Machine-learning estimates, not calculations

| crystal | symmetry | system | method | result |
|---|---|---|---|---|
| 4H-SiC | P6_3mc | (Mg_{Si}–Si_{i}) defect complex | ML-predicted HSE06 | pairing energy (Mg_{Si}^{×} + Si_{i}^{••} → (Mg_{Si}–Si_{i})^{••}, energy released on pairing) 2.52 eV |
| o-HfO2 | Pca2_1 | (Lu_{Hf}–Si_{Hf}) defect complex | estimated HSE06 | pairing energy (Lu_{Hf}′ + Si_{Hf}^{•} → (Lu_{Hf}–Si_{Hf})^{×}, energy released on pairing) 0.39 eV |
| beta-Ga2O3 | C2/m | Zn on Ga's site next to interstitial C | ML-HSE06 | pairing energy (Fermi energy at the conduction band edge, energy released on pairing) 0.32 eV |
| beta-Si3N4 | - | defect pair of nitrogen-site oxygen and an interstitial vanadium atom | ML-predicted HSE06 | pairing energy (neutral pair from neutral constituents, energy released on pairing) 1.89 eV |
| c-In2O3 | - | (N_{O}–S_{O}) defect complex | ML-estimated HSE06 | pairing energy (N_{O}^{•} + S_{O}^{••} → (N_{O}–S_{O})^{•••}, energy released on pairing) 1.53 eV |
| diamond cubic Si | - | (H_{i}–Li_{i}) defect complex | surrogate HSE06 | pairing energy (H_{i}′ + Li_{i}^{•} → (H_{i}–Li_{i})^{×}, energy released on pairing) 1.09 eV |
| wurtzite ZnO | P63mc | interstitial K next to interstitial Mn | ML-estimated HSE06 | pairing energy (K_{i}^{•} + Mn_{i}^{×} + e⁻ → (K_{i}–Mn_{i})^{×}, energy released on pairing) 0.22 eV |
| diamond-cubic Ge | - | (N_{Ge}–Mn_{i}) defect complex | ML-HSE06 | pairing energy (N_{Ge}′ + Mn_{i}^{•} → (N_{Ge}–Mn_{i})^{×}, energy released on pairing) 1.84 eV |
| ordered Hf0.5Zr0.5O2 | Pc | (In_{Hf}–O_{i}) defect complex, ordered alloy | surrogate HSE06 | pairing energy (Fermi energy at mid-gap, energy released on pairing) -0.02 eV |
| wurtzite AlN | - | defect pair of aluminum-site beryllium and an interstitial vanadium atom | estimated HSE06 | pairing energy (Be_{Al}′ + vanadium_{i}^{••} → (Be_{Al}–vanadium_{i})^{•}, energy released on pairing) 2 eV |
| alpha-quartz SiO2 | P3221 | C on O's site next to interstitial N | ML-estimated HSE06 | pairing energy (C_{O}′′ + N_{i}′ → (C_{O}–N_{i})′′′, energy released on pairing) -0.86 eV |
| A-La2O3 | - | (C_{La}–Ga_{La}) defect complex | estimated HSE06 | pairing energy (neutral pair from neutral constituents, energy released on pairing) 0.86 eV |
| monoclinic ZrO2 | P21/c | La on Zr's site next to W on Zr's site | ML-estimated HSE06 | pairing energy (Fermi energy at mid-gap, energy released on pairing) 0.67 eV |
| diamond (C) | - | (Be_{C}–F_{i}) defect complex | estimated HSE06 | pairing energy (Fermi energy at mid-gap, energy released on pairing) 0.65 eV |
| zinc-blende GaAs | F-43m | Fe on Ga's site next to Fe on Ga's site | ML-HSE06 | pairing energy (neutral pair from neutral constituents, energy released on pairing) 0.2 eV |